# Approximate values from a learned model

[ML-r2SCAN meta-GGA] NiInS2 (space group Pbca): daylight through a 10 nm film = 53.0 %
[ML-r2SCAN+rVV10] YB-ended aluminium diboride-type YB2(11−21) covered by Pd(111) (remark: this method failed a lab check): contact angle = 1 degrees
[ML-r2SCAN+rVV10] Ga2SnTe (space group I-42d): electron mass (in the ab plane) = 0.042 m_e
[ML-r2SCAN meta-GGA] Ru2SeO3 (space group P2_1): longitudinal sound speed = 6.19 km/s